Estimates, from a fitted model

# ML-estimated bandgap [electronvolts]; ML-estimated Debye temperature [kelvin]
CrAsSe4 = 0.74 202
BiCsO8S2 = 4.1 258
RuSbSi = 0.66 392
HoKO8W2 = 4.3 316
Ag1.94H0.06CuO2 [Immm] = 1.1 196
Cu2C2S3Br4 = 2.7 172
Sc0.95Pb0.05Cu3Se3 = 0.55 249
Cu3KO6Sn2 = 2.1 345
Bi0.88Sb1.12Te2S = 0.30 178
Zr2ZnS2N2 = 2.0 411
Cl3Rb = 3.3 149
Ga0.6In0.4V4Se8 = 0.19 275
Ti0.4Ge0.6O2 = 3.4 635
Cu8K3Te6 = 1.0 174
AgOSeTl = 1.4 130
Ga0.9In0.1S = 2.5 247
Cl6K2Si [Fm-3m] = 5.2 201
Fe0.41Co0.59Se = 0.73 220
I4K2Pb = 2.5 118
Cu1.9Li0.1C6N5H4Br = 2.4 250
BiFe2InO6 [Pnma] = 1.8 413
Al0.2Ga0.8PSe2 = 1.8 221
TlGa3S4.8O0.2 = 3.0 238
B2Mg3N4 = 4.3 600
Zn0.14Hg0.86Te = 0.14 143
Na2O7S2SrTl2 = 4.0 251
CrHgS2 = 1.1 204
Nb0.2Ta0.8AgSe2O7 = 3.3 316
Ba2C3O9Pd2 = 2.7 271
La3Se7SiTl = 2.1 214
F2Mn2O3Sn = 3.6 419
CeTaTe4 [C2/c] = 0.41 159